Surrogate-model predictions for possibly hypothetical materials

We ran ML-r2SCAN+U on orthorhombic K7Mo3O13 (space group Cmc21, No. 36) (remark: without LO-TO splitting) and found that its maximum zone-center phonon frequency (no LO-TO splitting) is 926 cm-1.